# Estimates from a network trained on simulations for known or invented materials (not first-principles results)

monoclinic ZrCe2Li3Se6 [C2/m] / ML-r2SCAN+rVV10 / hole mass 5 m_e
orthorhombic Gd3SbO7 [Cmcm] / ML-r2SCAN / hole mass 1.7 m_e
monoclinic Hf16Nb6TeAu2O49 [C2/c] / ML-r2SCAN / hole mass 6 m_e
rhombohedral YAgNa2Cl6 [R3] / ML-r2SCAN+rVV10 / hole mass 7 m_e
monoclinic W8MoTl4Ta3Se24 [P2_1] / ML-r2SCAN+rVV10 / hole mass 2.2 m_e
Si4WSeO10 [P1] / ML-r2SCAN+rVV10 / hole mass 6 m_e
trigonal Co2Mn2DyLi3Rb2Se8 [P3] / ML-r2SCAN / hole mass 5 m_e
Mg2ZnMo2O9 [R3m] / ML-r2SCAN / hole mass 5 m_e